Sr3W on amorphous HfO2
functional: ML-DFT-r2SCAN
remark: a learned potential made the glass; this method failed a lab check
effective work function: 3.25 eV

orthorhombic intermetallic MgGa2Cu in Immm
functional: ML-OFR2
estimated band gap: 0.00 eV

orthorhombic CrRuP2 (chromium ruthenium phosphide) in Cmc21, (100) surface plane
functional: an ML model of the study of adsorption in HSE06+D4 (starting from r2SCAN's structures)
adsorption energy of H by HSE06+D4: -0.57 eV

monoclinic Ba3Fe2O8 (barium iron oxide) in C2/m
functional: ML-r2SCAN+U
estimated band gap: 0.33 eV

N-terminated TaN (11−21) (ε-TaN type)–AgMg (110) interface
functional: ML-r2SCAN+rVV10
remark: this method failed a lab check
work of separation: 1.95 J/m²

tetragonal intermetallic Ta5NaMo4 in P4/mmm
functional: ML-DFT-r2SCAN
shear modulus: 51 GPa

orthorhombic CeAsSe in Pnma, (101) surface plane
functional: ML-r2SCAN+rVV10
surface energy: 0.80 J/m²

InAs0.625Sb0.375/CdS0.1875Se0.8125 heterojunction, pseudomorphic on InAs(110)
functional: ML-HSE06 + SOC
remark: this method failed a lab check
hole barrier from the first layer into the second: 1.36 eV

amorphous Ba50N50 at 2.385 g/cm³
functional: ML-r2SCAN+rVV10
remark: a learned potential made the glass
formation energy: -0.75 eV/atom

monoclinic LiScHfZrS6 in C2
functional: ML-r2SCAN+rVV10
remark: without LO-TO splitting
highest zone-center phonon: 361 cm⁻¹

orthorhombic ordered Hg0.5Cd0.5S in Pmn21, hydrogen dopant on a sulfur site
functional: ML-r2SCAN+rVV10 with HSE06 band edges
remark: further charges may be stable
transition level above valence band (+1/0): 1.16 eV

amorphous W51La37Zr12 oxynitride with 20% N
functional: ML-DFT-r2SCAN
remark: a learned potential made the glass
static dielectric constant: 18.3